AlNiFe (I4mm) was studied in ML-r²SCAN, where its resistivity times mean free path along worst axis equals 10.4 ×10⁻¹⁶ Ω m².
Sn3Zn3Zr (R-3m) was studied in ML-r²SCAN, where its resistivity times mean free path along worst axis equals 24.7 ×10⁻¹⁶ Ω m².
Al2Co3Mn (Cmmm) was studied in ML-r²SCAN, where its resistivity times mean free path along worst axis equals 35.5 ×10⁻¹⁶ Ω m².
Rh3NiAs4 (Pm) was studied in ML-r²SCAN, where its resistivity times mean free path along worst axis equals 29.1 ×10⁻¹⁶ Ω m².